# Predictions of a model fitted to DFT for known or invented materials

ML-r²SCAN+U and HSE06 predicts that tetragonal NiAlCrO4 (space group P4122, no. 91) has a low-frequency dielectric constant of 8.6.
ML-r²SCAN gives PbCaCl6 (space group R-3) a low-frequency dielectric constant of 7.1.
ML-r²SCAN+rVV10 gives orthorhombic BAlO3 (space group Pna21, no. 33) a low-frequency dielectric constant of 7.8.
ML-r²SCAN+U and HSE06 predicts that rhombohedral Sr3CaMnO6 (space group R-3c, no. 167) has a low-frequency dielectric constant of 13.4.
ML-r²SCAN gives tetragonal C8H8Br2CoN4 (space group I4122, no. 98) a low-frequency dielectric constant of 4.45.
ML-r²SCAN gives KNaZnP2O7 (space group P21/c) a low-frequency dielectric constant of 6.09.
ML-r²SCAN and r²SCAN+rVV10 gives orthorhombic ordered MgTe0.75S0.25 (space group Pmm2, no. 25) a low-frequency dielectric constant of 7.4.
ML-PBEsol+U gives hexagonal Ba2TeOF2 (space group P-6, no. 174) a low-frequency dielectric constant of 12.3.
ML-r²SCAN and r²SCAN+rVV10 gives Ruddlesden-Popper Ba3Zr2S7 (space group P42/mnm, no. 136) a low-frequency dielectric constant of 45.7.
ML-r²SCAN predicts that monoclinic SrAg2SnH8 (space group P2/m, no. 10) has a low-frequency dielectric constant of 13.3.
ML-r²SCANh gives Cd3Ti2O7 (space group Cmc21) a low-frequency dielectric constant of 85.
ML-r²SCAN+U predicts that hexagonal Mg2W3O8 (space group P63mc, no. 186) has a low-frequency dielectric constant of 11.2.
ML-PBE0 predicts that RhBO3 (space group R-3c) has a low-frequency dielectric constant of 7.9.
ML-r²SCAN predicts that orthorhombic BaCuO2 (space group Cmcm, no. 63) has a low-frequency dielectric constant of 15.6.
ML-r²SCAN gives ScAlTiO5 (space group Amm2) a low-frequency dielectric constant of 16.7.
ML-r²SCAN and r²SCAN+rVV10 gives rhombohedral MgAl2Se2S2 (space group R-3m, no. 166) a low-frequency dielectric constant of 7.8.
ML-PBEsol predicts that Li2Al4O7 (space group P-1) has a low-frequency dielectric constant of 10.8.
ML-r²SCAN and r²SCAN+rVV10 predicts that monoclinic CsY(SeO3)Cl2 (space group P21/c, no. 14) has a low-frequency dielectric constant of 7.1.
ML-HSEsol predicts that MgGa2Te4 (space group I-4) has a low-frequency dielectric constant of 9.8.
ML-r²SCAN and r²SCAN+rVV10 gives hexagonal Ca4OI6 (space group P63mc, no. 186) a low-frequency dielectric constant of 9.4.
ML-r²SCAN predicts that orthorhombic BeB2S4 (space group Cmmm, no. 65) has a low-frequency dielectric constant of 8.2.
ML-r²SCAN gives Rb2HfSb2 (space group Ibam) a low-frequency dielectric constant of 11.1.
ML-r²SCAN+U, with HSE06's ε∞ predicts that orthorhombic AlTi2O5 (space group Cmc21, no. 36) has a low-frequency dielectric constant of 16.5.
ML-r²SCANh gives rhombohedral S3O9 (space group R3m, no. 160) a low-frequency dielectric constant of 4.02.